Surrogate-model predictions

crystal & method & remark & work of separation W_sep [J/m^2] \\
\hline
Tc(0001) (P63/mmc) on Ag2SiO3(001) (P212121) & estimated r2SCAN+rVV10 & this method failed a lab check: work of separation & 2.55 \\
Pb(001)/orthorhombic perovskite-type LaScO3(010) interface & estimated r2SCAN+rVV10 & this method failed a lab check: a work of adhesion's change between two substrates & 0.97 \\
Ta2Se(001) (P4/nmm) on Ta(110) (Im-3m) & estimated r2SCAN+rVV10 & - & 1.93 \\
TiAl(101) (P4/mmm) on Y3TaO7(110) (C2221) & estimated r2SCAN+rVV10 & this method failed a lab check: work of separation & 1.96 \\
TaNi3(100) (Pmmn) on Pb(100) (Fm-3m) & estimated r2SCAN+rVV10 & - & 2.3 \\
VH2(111) (Fm-3m) on GaSe(0001) (P-6m2) & estimated r2SCAN+rVV10 & this method failed a lab check: work of separation & 0.24 \\
In(001) (I4/mmm) on ZrW2(100) (Fd-3m) & estimated r2SCAN+rVV10 & - & 3.31 \\
P42/mnm MoO2(101) on Im-3m Nb(110) & estimated r2SCAN+rVV10 & - & 3.83 \\
YB4(001) (P4/mbm) on TmIn3(100) (Pm-3m) & estimated r2SCAN+rVV10 & - & 2.76 \\
Ba2ZnN2(101) (I4/mmm) on PtS(100) (P42/mmc) & estimated r2SCAN+rVV10 & - & 1.78 \\
W(110) on Na2O(110) (antifluorite structure) & estimated r2SCAN+rVV10 & this method failed a lab check: a work of adhesion's change between two substrates & 1.55 \\
C(111) (Fd-3m) on WS2(0001) (P63/mmc) & estimated r2SCAN+rVV10 & - & 0.6 \\
NaH(100) (Fm-3m) on CaGa2As2(11-20) (R-3m) & estimated r2SCAN+rVV10 & - & 0.49 \\
ZnS(110) (F-43m) on ZnPdF6(0001) (R-3) & estimated r2SCAN+rVV10 & - & 0.5 \\
Fm-3m VH2(110) on P-3m1 Ti2O(0001) & estimated r2SCAN+rVV10 & - & 3.9 \\
Pm-3m TiRu(110) on P4/nmm ZrSiSe(001) & estimated r2SCAN+rVV10 & - & 1.96 \\
WC(10-11) (P-6m2) on Nd2O2Se(01-11) (P-3m1) & estimated r2SCAN+rVV10 & this method failed a lab check: work of separation & 2.01 \\
Ni(100) (Fm-3m) on YCu5(10-10) (P6/mmm) & estimated r2SCAN+rVV10 & - & 3.76 \\
Rh(001)/molybdenum disilicide-type MoSi2(101) interface & estimated r2SCAN+rVV10 & this method has passed no lab check, and failed one on pairs that react & 5.11 \\
Pm-3m VIr3(100) on I-4 Cu2ZnSnS4(100) & estimated r2SCAN+rVV10 & this method failed a lab check: work of separation & 3.23 \\
CoAl2O4(111) (Fd-3m) on CaSnO3(0001) (R-3) & estimated r2SCAN+rVV10 & - & 1.16 \\
AuSn(10-11) (P63/mmc) on Sr2Nb5O9(001) (P4/mmm) & estimated r2SCAN+rVV10 & - & 1.25 \\
Ti3Al(10-10) (P63/mmc) on PbSe(110) (Fm-3m) & estimated r2SCAN+rVV10 & this method failed a lab check: work of separation & 2.24 \\
Ag4SiO4(101) (P42/n) on Sb2Te3(0001) (R-3m) & estimated r2SCAN+rVV10 & - & 0.79 \\